{"compound": "orthorhombic Mg3Ta2O8", "space_group": "#64", "method": "ML-r2SCAN", "shear modulus μ [GPa]": 59}
{"compound": "P63/mmc MnTe(10-12) on a F-43m BN(110) substrate", "method": "ML-r2SCAN+rVV10 with HSE06 band edges", "valence band offset (film relative to the substrate) [eV]": 3.0}
{"compound": "Amm2 BaTiO3(100) on an I4mm BaSrTi2O6(110) [perovskite (100)] substrate", "method": "ML-r2SCAN+rVV10 with HSE06 band edges", "valence band offset (film relative to the substrate) [eV]": -0.2}
{"compound": "triclinic Ge(OH)Br", "space_group": "#2", "system": "(100) surface", "method": "ML-r2SCAN+rVV10", "surface formation energy [J/m²]": 0.2}
{"compound": "AcNi2Ge", "space_group": "R-3m", "method": "ML-r2SCAN", "ΔEf [eV per atom]": -0.5}
{"compound": "orthorhombic Ba2MnHfTe5", "space_group": "#36", "system": "(010) surface", "method": "ML-r2SCAN", "ionization potential (IP) [eV]": 4.9}
{"compound": "CaAl2Te4", "space_group": "P4/nbm", "method": "ML-r2SCAN+rVV10", "ΔEf [eV per atom]": -0.9}
{"compound": "AgNiF3", "space_group": "R-3", "method": "ML-r2SCAN", "ΔEf [eV per atom]": -1.8}
{"compound": "rhombohedral Bi16HfSn15O56", "space_group": "#148", "method": "ML-r2SCAN", "effective hole mass [m₀]": 5}
{"compound": "junction between GaAs0.6875P0.3125 and Al0.75Ga0.25As0.625P0.375 on GaAs(001)", "method": "ML-HSE06+SOC", "remark": "this method failed a lab check", "conduction band offset (second layer relative to the first layer) [eV]": -0.1}
{"compound": "junction between Zn0.375Cd0.625Se and InP on Zn0.75Cd0.25Se(001)", "method": "ML-HSE06+SOC", "remark": "this method failed a lab check", "conduction band offset (second layer relative to the first layer) [eV]": 0.2}
{"compound": "a-SiO2/(Y,Ho)Ox/a-HfO2 (Y:Ho = 75:25 in the interlayer)", "method": "ML-r2SCAN", "remark": "a learned potential made the glass; this method failed a lab check; the HfO2 is largely crystalline", "Vt shift [V]": -0.38}
{"compound": "orthorhombic BaErCuS3", "space_group": "#63", "system": "(130) surface", "method": "ML-r2SCAN", "remark": "4f levels left out", "ionization potential (IP) [eV]": 4.0}
{"compound": "orthorhombic NiPd(NH3)4(C2O4)2·4H2O", "space_group": "#23", "method": "ML-r2SCAN+U", "effective hole mass [m₀]": 12}
{"compound": "Ba4Nb2O9", "space_group": "P63/m", "system": "Nb migration by the interstitial mechanism, charge: 2, path: the easiest", "method": "ML-r2SCAN on a learned potential's paths", "barrier height for migration [eV]": 1.3}
{"compound": "Ba2ZnAs2", "space_group": "Ibam", "system": "H on As's site", "method": "ML-r2SCAN+rVV10 with HSE06 band edges", "remark": "further charges may be stable", "charge-state transition level (-/0) referenced to the VBM [eV]": 0.9}